A fitted model's guesses for known or invented materials (not simulated directly):

ML-r2SCAN gives Nb6CrIn2Co2 in Pmmm, orthorhombic an ωp of 2.57 eV.
ML-r2SCAN+U predicts that La8Cr7O28(PO4) in I222, orthorhombic has a shear elastic modulus of 37.4 GPa.
ML-r2SCAN gives amorphous S57Al22Ta21 oxide (remark: a learned potential made the glass) a formation energy per atom (ΔEf) of -2.55 eV/atom.
ML-HSE06 predicts that SnCu2O2 in P4_2/mcm, tetragonal has a predicted energy band gap of 0.68 eV.
ML-HSE06 gives Tl3LaSb2O6 in P-3m1 a predicted energy band gap of 2.52 eV.
ML-r2SCAN predicts that ScW2Pt2C4 in R3m, rhombohedral has a formation energy from the elements of -0.24 eV/atom.
ML-r2SCAN+rVV10 with HSE06 band edges predicts that a Sc(0001) coating on Hf-terminated SrHfO3(101) has a ΦBn of 1.23 eV.
ML-r2SCAN gives MgZr4Sc9Ti2Os8 in P-1 a shear elastic modulus of 60 GPa.
ML-r2SCAN+rVV10 gives monolayer PtSe2 on RhTe2 a rigid work of separation of 0.38 J/m2.
ML-r2SCAN with HSE06 band edges predicts that 4H-SiC(0001) contacted by MgIn (remark: this method failed a lab check) has a ΦBn of 1.37 eV.
ML-r2SCAN gives an Al3Cr/ZrO2 stack (remark: a learned potential made the glass; this method failed a lab check) an eWF of 3.63 eV.
ML-r2SCAN predicts that NaAlMo2O8 in C2/c has an effective mass (holes) of 6.7 mₑ.
ML-r2SCAN gives the Au host with Ti solute at T = 900 K a free energy change per solute atom on segregation from the bulk to grain boundaries of -0.12 eV.
ML-r2SCAN with HSE06 band edges predicts that interstitial H in AlTaO4 in Pbcn (remark: further charges may be stable) has an ε(+/0) − Ev of 4.45 eV.
ML-r2SCAN+rVV10 predicts that a neutral missing Cu atom (v_Cu) in Cu4CdZnSn2S8 in P-42m, tetragonal (Cu-rich limit) has an E_f of 0.63 eV.
ML-HSE06 on a learned potential's paths gives interstitial Se diffusion in NiMg4Se5 in I-4m2, tetragonal (path: the easiest) a migration energy ΔEm of 0.51 eV.
ML-r2SCAN predicts that a W3Tl/ZrO2 stack (remark: a learned potential made the glass; this method failed a lab check) has an eWF of 4.16 eV.
ML-PBEsol predicts that Ga9Pt7 in Pm-3m has an electron-phonon resistivity at 300 K of 24.9 μΩ·cm.
ML-r2SCAN+rVV10 gives Rb3NbS2Se2 in Pnma, orthorhombic a shear elastic modulus of 8.5 GPa.
ML-r2SCAN+rVV10 with HSE06 band edges predicts that rhombohedral BaTiO3(11-20) covered by ThN(100) (remark: this method failed a lab check) has a ΦBn of 0.31 eV.
ML-r2SCAN+rVV10 gives a-Te51S35Ge14 (remark: a learned potential made the glass) a ρ of 4.48 g/cc.
ML-r2SCAN+D3 predicts that a-Se63Ge32Si5 (remark: a learned potential made the glass) has a formation energy per atom (ΔEf) of -0.21 eV/atom.
ML-r2SCAN predicts that ZrRhB in P4/nmm, tetragonal has a B0 of 215 GPa.
ML-r2SCAN gives CaCu3Sn4O12 in Im-3, cubic (evaluated at temperature T = 300 K) a kL (no isotope scattering) of 6.1 W/m·K.
ML-HSE06 + spin-orbit coupling gives the Cd0.6875Hg0.3125Se/Al0.75Ga0.25As0.5Sb0.5 heterojunction (substrate: InP(001)) (remark: this method failed a lab check) a valence-band edge of Hg0.3125Cd0.6875Se above that of Al0.75Ga0.25As0.5Sb0.5 of -0.59 eV.
ML-r2SCAN+rVV10 predicts that a-S49Te33Ge18 (remark: a learned potential made the glass) has a formation energy per atom (E_form) of -0.09 eV/atom.
ML-HSE06 + spin-orbit coupling predicts that In0.5625Al0.4375As/In0.5625Al0.3125Ga0.125P on InP(001) (remark: this method failed a lab check) has a valence-band edge of In0.5625Al0.4375As above that of In0.5625Al0.3125Ga0.125P of 0.23 eV.
ML-r2SCAN gives K3Pr2ZrUNiO10 in I4/mmm, tetragonal a shear elastic modulus of 55 GPa.
ML-r2SCAN+rVV10 gives C16H14CuIN2S3 in P-1 a B0 of 12.6 GPa.
ML-RPBE gives Ga7LuO12(01-3) surface in P-1, triclinic a nitrogen adsorption energy calculated with the RPBE functional of 2.62 eV.
ML-r2SCAN+U predicts that NiGeO3 in C2/c, monoclinic (remark: without LO-TO splitting) has a highest Γ-point phonon frequency of 840 cm-1.
an ML model of a dielectric-dependent hybrid + spin-orbit coupling predicts that the BaZrO3/Ca0.5Sr0.5SnO3 heterojunction (substrate: KNbO3(001)) (remark: this method failed a lab check) has a conduction-band edge of Sr0.5Ca0.5SnO3 above that of BaZrO3 of -0.92 eV.